{"compound": "tetragonal Ca4Sb2O", "space_group": "I4/mmm, no. 139", "system": "Vac_Ca defect", "method": "ML-hybrid DFT (HSE06)", "remark": "further charges may be stable", "(0/-1) charge transition level above the VBM [eV]": 0.00}
{"compound": "Ra3Lu2O7", "space_group": "I4/mmm", "method": "ML-DFT (r2SCAN)", "ωp [eV]": 1.70}
{"compound": "amorphous In63Sn22Ga8As7 oxide", "method": "ML-r²SCAN+rVV10", "remark": "a learned potential made the glass", "elastic modulus (E) [GPa]": 110}
{"compound": "a-Zr0.73Pb0.27O1.73", "method": "ML-DFT (r2SCAN)", "remark": "a learned potential made the glass", "DC dielectric constant": 23.8}